README: all listed values are machine-learned estimates of what the stated method would give and should not be cited as calculations or measurements. Some random noise has been added.

Q: What is the surrogate hybrid DFT (HSE06) pair binding energy for neutral pair from neutral constituents (positive = bound) for Cd_Ge–Re_Ge in zinc-blende SiGe (F-43m, alloy with ordered site occupancy)? A: about 0.4 eV.
For Ta on Ge's site next to Zr on Ge's site in zinc-blende SiGe (F-43m, an ordered alloy), the binding energy (positive if they attract) (between neutral defects) at the surrogate hybrid DFT (HSE06) level of theory is about 1.11 eV.
Entry for a single Pd interstitial attached to the vacancy-dopant cluster Ga2V in α-Ge: surrogate hybrid DFT (HSE06) sequential binding energy (energy with which the preformed neutral cluster holds one further neutral interstitial) = about 3.2 eV.
The surrogate hybrid DFT (HSE06) pair binding energy (> 0 is attractive) for neutral defects for Ga on Si's site next to Sc on Si's site in zinc-blende SiGe (F-43m, an ordered alloy) is about 0.33 eV.
Surrogate hybrid DFT (HSE06) predicts the binding energy E_b (neutral defects, positive means attraction) for Ag_Ge-Sn_Ge in germanium to be about 0.07 eV.
Evaluating the full dissociation energy (cost of separating the cluster into a vacancy and individual dopants, all neutral) for the CBiV complex in α-Ge with surrogate hybrid DFT (HSE06) gives about 2.1 eV.
Our surrogate hybrid DFT (HSE06) estimate of the E_bind (energy released on pairing) for neutral defects for a selenium substitutional on germanium complexed with a scandium interstitial (Se_Ge–Scᵢ) in zinc-blende Si₀.₅Ge₀.₅ (F4̄3m, long-range-ordered alloy) is about 1.1 eV.
This section concerns the Co_Ge-Ru_i complex in zincblende SiGe (ordered alloy), whose Eb for neutral defects (positive = bound) in surrogate hybrid DFT (HSE06) is 1.6 eV.
